Surrogate-model predictions

Within ML-predicted r2SCAN+rVV10, tetragonal Ir₃Si(101) grown on hexagonal Ta₂GaC(0001) is found to have an interfacial work of separation of 6.49 J/m².

I-42m Cu2WS4(001) on Fm-3m RbI(100) was studied in ML-predicted r2SCAN+rVV10, where its interfacial work of separation equals 0.23 J/m².

Within ML-predicted r2SCAN+rVV10, cubic Ca(100) grown on bcc Li(110) is found to have an interfacial work of separation of 0.91 J/m².

Cmcm HfGe2(010) on Pm-3m Sc3InN(110) was studied in ML-predicted r2SCAN+rVV10, where its interfacial work of separation equals 2.32 J/m².

Within ML-predicted r2SCAN+rVV10, Pm-3m TiRu(100) on Cmcm ZrSi2(010) is found to have an interfacial work of separation of 5.06 J/m².

P63/mmc Ru(10-10) on P-62m CaAgAs(10-10) was studied in ML-predicted r2SCAN+rVV10 (remark: this method failed a lab check: work of separation), where its interfacial work of separation equals 3.1 J/m².

cubic ScAl₃(111) grown on hexagonal NdGa₂(0001) was studied in ML-predicted r2SCAN+rVV10, where its interfacial work of separation equals 2.34 J/m².

Within ML-predicted r2SCAN+rVV10, hexagonal Pd₂Si(0001) grown on tetragonal CuGaSe₂(101) (remark: this method failed a lab check: work of separation) is found to have an interfacial work of separation of 1.32 J/m².

Within ML-predicted r2SCAN+rVV10, fcc Ag(111) grown on A15 Nb₃Te(111) is found to have an interfacial work of separation of 2.46 J/m².

monoclinic CuNbO₃(110) grown on orthorhombic BaZnOS(110) was studied in ML-predicted r2SCAN+rVV10, where its interfacial work of separation equals 1.77 J/m².

Within ML-predicted r2SCAN+rVV10, rhombohedral Ca₂AsI(0001) grown on palmierite-type Ba₃V₂O₈(011̄2) is found to have an interfacial work of separation of 0.34 J/m².

orthorhombic AuSn₄(001) grown on tetragonal Sn(100) was studied in ML-predicted r2SCAN+rVV10, where its interfacial work of separation equals 0.95 J/m².

cubic DyH₂(111) grown on cubic V₃Sn(111) was studied in ML-predicted r2SCAN+rVV10, where its interfacial work of separation equals 2.61 J/m².

Within ML-predicted r2SCAN+rVV10, tetragonal Ba₂CaWO₆(110) grown on cubic GaAs(100) is found to have an interfacial work of separation of 1.51 J/m².

Within ML-predicted r2SCAN+rVV10, hexagonal Zr₅Si₃(101̄1) grown on tetragonal CuAu(110) is found to have an interfacial work of separation of 3.33 J/m².

rock-salt PaN(111) grown on hexagonal Ta₂AlC(0001) was studied in ML-predicted r2SCAN+rVV10, where its interfacial work of separation equals 4.32 J/m².

orthorhombic Cu₂GeTe₃(101) grown on zircon-type CaCrO₄(100) was studied in ML-predicted r2SCAN+rVV10 (remark: this method failed a lab check: work of separation), where its interfacial work of separation equals 0.58 J/m².

δ-NbN(100) grown on marcasite-type CuSe₂(101) was studied in ML-predicted r2SCAN+rVV10, where its interfacial work of separation equals 1.66 J/m².

rhombohedral Bi₄Se₃(0001) grown on hexagonal Ta₄AlC₃(0001) was studied in ML-predicted r2SCAN+rVV10, where its interfacial work of separation equals 2.6 J/m².

Within ML-predicted r2SCAN+rVV10, antifluorite Rh₂P(100) grown on hexagonal Ta₂AlC(0001) is found to have an interfacial work of separation of 6.28 J/m².

cubic ZrN(100) grown on hexagonal Ti₂InN(0001) was studied in ML-predicted r2SCAN+rVV10, where its interfacial work of separation equals 2.62 J/m².

C15 HfMo₂(111) grown on B2 PrMg(100) was studied in ML-predicted r2SCAN+rVV10, where its interfacial work of separation equals 3.31 J/m².

Within ML-predicted r2SCAN+rVV10, Im-3m Nb(111) on Fm-3m Ir(100) is found to have an interfacial work of separation of 5.64 J/m².

Within ML-predicted r2SCAN+rVV10, Pm-3m Sr3SnO(100) on R-3m LiPb(11-20) is found to have an interfacial work of separation of 1.15 J/m².

P63/mcm Hf5Si3(0001) on Fm-3m Mg2Si(111) was studied in ML-predicted r2SCAN+rVV10 (remark: this method failed a lab check: work of separation), where its interfacial work of separation equals 2.77 J/m².

Within ML-predicted r2SCAN+rVV10, monoclinic TiS₃(001) grown on hexagonal Si₃N₄(112̄0) is found to have an interfacial work of separation of 0.92 J/m².

tetragonal TiAl₃(001) grown on tetragonal CuBSe₂(101) was studied in ML-predicted r2SCAN+rVV10 (remark: this method failed a lab check: work of separation), where its interfacial work of separation equals 2.13 J/m².

δ-NbN(100) grown on tetragonal MoSi₂(110) was studied in ML-predicted r2SCAN+rVV10, where its interfacial work of separation equals 2.63 J/m².

orthorhombic FeB(001) grown on cubic KMgF₃(110) was studied in ML-predicted r2SCAN+rVV10 (remark: this method failed a lab check: work of separation), where its interfacial work of separation equals 0.64 J/m².

cubic TiIr₃(100) grown on pyrite-type CuS₂(100) was studied in ML-predicted r2SCAN+rVV10, where its interfacial work of separation equals 3.17 J/m².

bcc Mo(110) grown on tetragonal LaOBr(001) was studied in ML-predicted r2SCAN+rVV10 (remark: this method failed a lab check: work of separation), where its interfacial work of separation equals 0.56 J/m².

R-3m Ba2NF(10-14) on Fd-3m ZnGa2O4(100) was studied in ML-predicted r2SCAN+rVV10, where its interfacial work of separation equals 1.86 J/m².